Estimates, from a fitted model

Columns: ML-estimated a lattice parameter [Å]; ML-estimated formation enthalpy [eV/atom]
hexagonal Sr₀.₈MnZn₀.₂O₃ [#194] = 6.37 -2.44
trigonal Ce₂O₂SeN₂ [#164] = 4.769 -2.41
tetragonal Y₂Al₂Tl₄Co [#139] = 6.069 -0.34
BaZr0.8Y0.2O3 [Pm-3m] = 4.467 -3.66
hexagonal MoTe₀.₀₅Se₁.₉₅ [#194] = 3.276 -0.78
HgAgP [P63/mmc] = 5.044 0.01
cubic TbCr₃ [#221] = 5.077 0.09
rhombohedral Pd₁₃Pt₃ [#167] = 3.859 -0.02
hexagonal Ti₅.₀₆₄Si₂.₄₀₄Ge₀.₀₆Al₀.₄₇₂ [#193] = 7.64 -0.72
rhombohedral ZrZnN₂ [#166] = 3.318 -1.16
cubic Ho₄MgSi [#216] = 10.40 -0.42
trigonal FeCoRuO₆ [#149] = 4.577 -1.27
T2-Nb₅SiB₂ = 6.37 -0.70
trigonal BaLi₉GeB₁₅O₃₀ [#163] = 10.33 -2.67
VH3PbCd2O3 [R-3] = 6.82 -0.99
trigonal YMgP₂Au [#156] = 4.145 -0.98